Surrogate-model predictions

- Pd(001) deposited on Co2Si-structured Ni₂Si(100): ML-estimated r2SCAN+rVV10 (remark: this method has passed no lab check, and failed one on pairs that react) work of separation 3.82 J/m²
- P6₃/mmc Tm(10-11) on a Pm-3m TiRu(100) substrate: ML-estimated r2SCAN+rVV10 work of separation 4.13 J/m²
- I41/amd MoB(001) on P6/mmm LaGa2(0001): ML-estimated r2SCAN+rVV10 work of separation 2.89 J/m²
- I-42m Ag₂ZnSnS₄(001) on a Fm-3m MnSe(100) substrate: ML-estimated r2SCAN+rVV10 work of separation 0.77 J/m²
- Pnma SrRuO₃(010) on a Fm-3m PtIn₂(111) substrate: ML-estimated r2SCAN+rVV10 work of separation 1.75 J/m²
- Pb(001) deposited on Sr-terminated orthorhombic perovskite-structured SrZrO₃(010): ML-estimated r2SCAN+rVV10 (remark: this method failed a lab check: a work of adhesion's change between two substrates) work of separation 0.62 J/m²
- P63/mmc Co(0001) on F-43m ScNiSb(110): ML-estimated r2SCAN+rVV10 (remark: this method failed a lab check: work of separation) work of separation 2.91 J/m²
- Pm-3m TiRu(110) on P6/mmm LaGa2(0001): ML-estimated r2SCAN+rVV10 work of separation 3.49 J/m²